Estimates, from a fitted model

For each compound: ML-estimated refractive index; ML-estimated volume per atom V₀ [Å³ per atom]; ML-estimated hardness [HV]; ML-estimated thermal conductivity k [W m⁻¹ K⁻¹]; ML-estimated energy gap [eV]
Be3GaAs3 is 3.4 16.46 730 11.1 1.23
NdH7GeS2IO8 (#14) is 1.7 12.85 170 1.09 4.42
KCuBr3 is 1.9 28.3 74 0.72 1.83
K2AuCoF7 is 1.5 15.45 210 1.25 2.69
Cd(ScH3)2Cl2 is 2.1 13.24 220 2.04 3.10
Zn2Si5Bi4Se18 is 3.2 26.0 180 0.66 1.32
Zr0.95Hf0.05Se2 (#164) is 3.7 25.1 170 5.0 1.10
KAlCO4 is 1.5 14.26 400 2.27 7.00
LuSeBr (#59) is 2.3 29.6 170 2.70 3.18
Ba2CrO3Br (#129) is 2.0 19.35 430 2.01 2.56
Al0.56Ga0.44N is 2.2 10.86 1700 39.3 4.67
N2H8GeCl5.4Br0.6 is 1.7 15.24 80 1.01 4.19